Within ML-r2SCAN+rVV10, F-43m LiZnP(110) on Ia-3 Y2O3(110) (remark: this method failed a lab check) is found to have a W_sep of 1.35 J/m2. MnSO₅ (P31m) was studied in ML-r2SCAN meta-GGA, where its r2SCAN electronic dielectric constant equals 5.12. Within ML-r2SCAN meta-GGA, amorphous Sb52B37Na11 oxide (remark: a learned potential made the glass) is found to have a static dielectric constant ε0 of 10.1. PtAl2 on Ga2AsP(001) was studied in ML-r2SCAN meta-GGA, where its interfacial energy equals 1.02 J/m2. Within ML-r2SCAN with HSE06 band edges, LaCu2 on Ga2AsP(001) (remark: this method failed a lab check) is found to have an Ec − EF at the interface of 0.76 eV. Within ML-HSE06 hybrid DFT, Tb(SO₃)F (P2₁/m) is found to have a static dielectric constant of 7.1. Within ML-r2SCAN meta-GGA, the (0001) surface of Ca3Ce2Ga5Si10 (R-3m) is found to have a work function of 4.33 eV. 2L-MoZnHfO₆ was studied in ML-r2SCAN+rVV10 (remark: this method failed a lab check), where its work of separation W_sep equals 0.457 J/m2.